Machine-learning estimates, not calculations

According to ML-predicted r²SCAN+rVV10, P6/mmm YB2(10-11) on P63/mmc NiSb(0001) has a work per unit area to separate the interface into two free surfaces of 3.4 J/m2.
According to ML-predicted r²SCAN+rVV10, cubic ceria (110) on a monoclinic hexaindium heptasulfide (101) substrate has a work per unit area to separate the interface into two free surfaces of 0.6 J/m2.
According to ML-predicted r²SCAN+rVV10, tetragonal Zr3Si (110) on a CsCl-type PrCd (100) substrate has a work per unit area to separate the interface into two free surfaces of 2.6 J/m2.
According to ML-predicted r²SCAN+rVV10, cubic lanthanum antimonide (100) on a fluorite calcium fluoride (111) substrate (remark: this method failed a lab check: work of separation) has a work per unit area to separate the interface into two free surfaces of 0.5 J/m2.
At the ML-predicted r²SCAN+rVV10 level, cubic FeCo (110) on a trigonal SrZn2As2 (10-11) substrate (remark: this method failed a lab check: work of separation) shows a work per unit area to separate the interface into two free surfaces of 1.7 J/m2.
According to ML-predicted r²SCAN+rVV10, perovskite yttrium scandate (001) on a sulvanite-type copper vanadium selenide (110) substrate has a work per unit area to separate the interface into two free surfaces of 1 J/m2.
At the ML-predicted r²SCAN+rVV10 level, orthorhombic scandium(III) telluride (001) on a tetragonal zinc tin arsenide (110) substrate shows a work per unit area to separate the interface into two free surfaces of 1 J/m2.
According to ML-predicted r²SCAN+rVV10, bcc tungsten (110) on a cubic lithium chloride (100) substrate (remark: this method failed a lab check: work of separation) has a work per unit area to separate the interface into two free surfaces of 0.4 J/m2.
At the ML-predicted r²SCAN+rVV10 level, R32 Ni3Se2(10-11) on Fddd SrN6(001) (remark: this method failed a lab check: work of separation) shows a work per unit area to separate the interface into two free surfaces of 0.5 J/m2.
At the ML-predicted r²SCAN+rVV10 level, P42/mnm MnF2(110) on P-31m Li2ZrF6(10-10) shows a work per unit area to separate the interface into two free surfaces of 0.5 J/m2.
According to ML-predicted r²SCAN+rVV10, rhombohedral LaCuO3 (01-12) on an A15 Nb3Au (100) substrate has a work per unit area to separate the interface into two free surfaces of 7.5 J/m2.
According to ML-predicted r²SCAN+rVV10, fcc nickel (111) on a rock-salt sodium iodide (100) substrate (remark: this method failed a lab check: work of separation) has a work per unit area to separate the interface into two free surfaces of 0.7 J/m2.
At the ML-predicted r²SCAN+rVV10 level, Pm-3m YPd3(110) on Fm-3m Rh(110) shows a work per unit area to separate the interface into two free surfaces of 3.7 J/m2.
At the ML-predicted r²SCAN+rVV10 level, tetragonal Ta2Se (001) on a pyrochlore bismuth ruthenate (100) substrate shows a work per unit area to separate the interface into two free surfaces of 0.6 J/m2.
At the ML-predicted r²SCAN+rVV10 level, cubic LuRh2 (100) on a L12 HfIr3 (100) substrate shows a work per unit area to separate the interface into two free surfaces of 4.5 J/m2.
At the ML-predicted r²SCAN+rVV10 level, orthorhombic chrome carbide (001) on a tetragonal Zr3Te (100) substrate shows a work per unit area to separate the interface into two free surfaces of 3.7 J/m2.
At the ML-predicted r²SCAN+rVV10 level, rhombohedral sodium nitrate (10-14) on an aragonite-type neodymium orthoborate (100) substrate shows a work per unit area to separate the interface into two free surfaces of 0.9 J/m2.
According to ML-predicted r²SCAN+rVV10, P-3m1 CaMg2N2(0001) on Fm-3m Rb2PtCl6(111) has a work per unit area to separate the interface into two free surfaces of 0.6 J/m2.
According to ML-predicted r²SCAN+rVV10, bcc cesium (110) on a monoclinic Lu2WO6 (001) substrate (remark: this method failed a lab check: work of separation) has a work per unit area to separate the interface into two free surfaces of 0.9 J/m2.
At the ML-predicted r²SCAN+rVV10 level, cubic MgPd (111) on a CrB-type nickel monoboride (110) substrate shows a work per unit area to separate the interface into two free surfaces of 3.4 J/m2.
At the ML-predicted r²SCAN+rVV10 level, trigonal CaMg2Sb2 (0001) on a cubic silicon (111) substrate shows a work per unit area to separate the interface into two free surfaces of 1.5 J/m2.
According to ML-predicted r²SCAN+rVV10, trigonal tantalum hemicarbide (01-11) on a hexagonal palladium silicide (11-21) substrate has a work per unit area to separate the interface into two free surfaces of 3.5 J/m2.
According to ML-predicted r²SCAN+rVV10, delafossite PtCoO2 (0001) on a pyrochlore bismuth iridate (110) substrate has a work per unit area to separate the interface into two free surfaces of 3.8 J/m2.
At the ML-predicted r²SCAN+rVV10 level, Fm-3m SrO(100) on P21/c Ca3WO6(001) shows a work per unit area to separate the interface into two free surfaces of 0.9 J/m2.
According to ML-predicted r²SCAN+rVV10, hexagonal Pt2Si3 (10-10) on an orthorhombic YCuS2 (100) substrate (remark: this method failed a lab check: work of separation) has a work per unit area to separate the interface into two free surfaces of 0.9 J/m2.
According to ML-predicted r²SCAN+rVV10, AlB2-type yttrium disilicide (10-11) on a hexagonal manganese telluride (0001) substrate (remark: this method failed a lab check: work of separation) has a work per unit area to separate the interface into two free surfaces of 0.6 J/m2.
According to ML-predicted r²SCAN+rVV10, hexagonal niobium nitride (10-10) on a tetragonal dizirconium silicide (211) substrate has a work per unit area to separate the interface into two free surfaces of 3.7 J/m2.
At the ML-predicted r²SCAN+rVV10 level, tetragonal niobium tetratelluride (100) on a cubic potassium hexachloroplatinate (100) substrate (remark: this method failed a lab check: work of separation) shows a work per unit area to separate the interface into two free surfaces of 0.2 J/m2.
According to ML-predicted r²SCAN+rVV10, P42/mnm IrO2(110) on Pm-3m LaCd(100) has a work per unit area to separate the interface into two free surfaces of 4.9 J/m2.
At the ML-predicted r²SCAN+rVV10 level, NiAl(110) on NbO(110) (niobium monoxide structure) (remark: this method has passed no lab check, and failed one on pairs that react) shows a reversible work per unit area to separate the interface into two free surfaces of 2.7 J/m2.
According to ML-predicted r²SCAN+rVV10, tetragonal Ti4O5 (100) on a hexagonal Y5Ge3 (10-10) substrate has a work per unit area to separate the interface into two free surfaces of 2.5 J/m2.
At the ML-predicted r²SCAN+rVV10 level, orthorhombic strontium zirconate (010) on a cubic cobalt aluminate (100) substrate shows a work per unit area to separate the interface into two free surfaces of 2.3 J/m2.